ML-r²SCAN+rVV10 predicts that a (101)-oriented Mg2BO4H surface (P21, #4) has an ionization energy of 6.15 eV.
ML-r2SCAN meta-GGA gives a (010)-oriented GdLiF4 surface (Pbcn, #60) an ionization energy of 8.73 eV.
ML-r2SCAN meta-GGA gives a (011)-oriented Be6Mg2P3C2N13 surface (P1, #1) an ionization energy of 5.28 eV.
ML-r²SCAN+rVV10 predicts that the (010) surface of Hg2As3P (P212121) has an ionization energy of 4.99 eV.
ML-r²SCAN+rVV10 gives the (110) surface of BeSiP2 (I-42d) an ionization energy of 5.83 eV.
ML-r²SCAN+rVV10 predicts that a (110)-oriented CoK2Cs2Te2Cl2 surface (Pbam, #55) has an ionization energy of 3.07 eV.
ML-r²SCAN+rVV10 gives the (102) surface of AgZn2BO4 (I-42m) an ionization energy of 5.72 eV.
ML-r2SCAN meta-GGA predicts that the (100) surface of AgPdNbO4 (I4/mmm) has an ionization energy of 5.34 eV.
ML-r²SCAN+rVV10 predicts that a (110)-oriented La2O3 surface (Pccn, #56) has an ionization energy of 4.59 eV.
ML-r2SCAN meta-GGA predicts that a (11-20)-oriented AlPbSbO6 surface (P-31c, #163) has an ionization energy of 7.55 eV.
ML-r²SCAN+rVV10 predicts that a (001)-oriented RhIrSbIOS surface (P21, #4) has an ionization energy of 5.22 eV.
ML-r²SCAN+rVV10 gives a (100)-oriented Tm5AgTe8 surface (P-42m, #111) (remark: 4f levels left out) an ionization energy of 5.35 eV.
ML-r²SCAN+U+rVV10 predicts that a (100)-oriented W2BaO4 surface (Fd-3m, #227) has an ionization energy of 2.85 eV.
ML-r2SCAN meta-GGA gives the (010) surface of Bi2SO5 (Pc) an ionization energy of 6.08 eV.
ML-r2SCAN meta-GGA predicts that a (11-1)-oriented HgCuO2 surface (P21/c, #14) has an ionization energy of 5.67 eV.
ML-r²SCAN+rVV10 predicts that a (20-1)-oriented Ga2Te5 surface (C2/m, #12) has an ionization energy of 5.03 eV.
ML-r2SCAN meta-GGA predicts that the (001) surface of Ca2YTaN4 (P2/m) has an ionization energy of 2.17 eV.
ML-r²SCAN+rVV10 gives a (001)-oriented Bi3LaS6 surface (P21/m, #11) an ionization energy of 5.85 eV.
ML-r2SCAN meta-GGA gives a (201)-oriented Mo4UNa6O18 surface (P-1, #2) an ionization energy of 6.96 eV.
ML-r²SCAN+rVV10 gives a (100)-oriented In2RbCs5Sb2Se2 surface (C2/m, #12) an ionization energy of 2.10 eV.
ML-r²SCAN+rVV10 predicts that a (001)-oriented Y2TeS5 surface (Pnma, #62) has an ionization energy of 6.11 eV.
ML-r2SCAN meta-GGA predicts that the (112) surface of CsLi2I3 (P-4m2) has an ionization energy of 6.08 eV.
ML-r²SCAN+U gives the (100) surface of Mn16ZnSi8Ge2O38 (Cmc21) an ionization energy of 5.62 eV.
ML-r²SCAN+rVV10 predicts that a (011)-oriented BiInBa2S5 surface (Pnma, #62) has an ionization energy of 4.96 eV.
ML-r2SCAN meta-GGA predicts that a (010)-oriented Ce2SiO4Te surface (Pbcm, #57) has an ionization energy of 4.47 eV.
ML-r2SCAN meta-GGA predicts that a (0001)-oriented RaLi4P2 surface (R-3m, #166) has an ionization energy of 2.63 eV.
ML-r2SCAN meta-GGA predicts that a (11-24)-oriented RhZnF6 surface (P-31c, #163) has an ionization energy of 8.24 eV.
ML-r2SCAN meta-GGA predicts that a (21-31)-oriented LuTlCl6 surface (R-3, #148) has an ionization energy of 8.00 eV.
ML-r2SCAN meta-GGA gives a (511)-oriented C8H20Br2N2 surface (P21/c, #14) an ionization energy of 6.05 eV.
ML-r2SCAN meta-GGA predicts that a (103)-oriented Li4NBr surface (P4/mmm, #123) has an ionization energy of 3.36 eV.
ML-r2SCAN meta-GGA predicts that a (121)-oriented InEu2SbO7 surface (Imma, #74) has an ionization energy of 5.68 eV.
ML-r²SCAN+rVV10 predicts that a (-221)-oriented Al2MgTeSe3 surface (P1, #1) has an ionization energy of 5.90 eV.